* glassy Se-Ga-As (16 at.% Ga and 9 at.% As, balance Se): an ML model of a learned potential mass density (ρ) 4.4 g/cm^3
* glassy Se-As-Si (35 at.% As and 4 at.% Si, balance Se): ML-r2SCAN+rVV10 (remark: a learned potential made the glass) mass density (ρ) 4.3 g/cm^3